{"formula": "monolayer BiOI on an AuAl₂(111) electrode", "xc": "ML-r²SCAN+rVV10", "unrelaxed work of separation [J/m²]": 0.34}
{"formula": "monoclinic Pb₂O₃(100)/cubic MgSe(100) junction, lattice match 2", "xc": "ML-r²SCAN+rVV10 with HSE06 band edges", "valence offset (film less substrate) [eV]": -1.06}
{"formula": "KAgS", "sg": "P4/nmm", "case": "interstitial H atom", "xc": "an ML model of the study of a defect (r²SCAN, against HSE06's band edges)", "remark": "further charges may be stable", "defect's formation energy in mid-gap, under the growth that favours it [eV]": 1.48}
{"formula": "film of rhombohedral CrGeTe₃(0001) on cubic Ca(110)", "xc": "ML-r²SCAN+rVV10", "remark": "this method failed a lab check", "work of separation [J/m²]": 1.82}
{"formula": "Ba₃GeCl₂", "sg": "C2/m", "case": "temperature: 300", "xc": "ML-r²SCAN", "mean lattice thermal conductivity with one isotope of each element at 300 K by the Boltzmann equation in r2SCAN [W/(m K)]": 1.08}
{"formula": "CaGdSb", "sg": "Imm2", "case": "(112) surface", "xc": "ML-r²SCAN", "surface energy [J/m²]": 0.75}
{"formula": "monolayer InSe on NiSi2(110)", "xc": "ML-r²SCAN+rVV10", "unrelaxed work of separation [J/m²]": 0.33}
{"formula": "Na₂MgY₂Se₅", "sg": "C2/m", "case": "(51-2) face", "xc": "ML-r²SCAN+rVV10", "ionization energy [eV]": 5.34}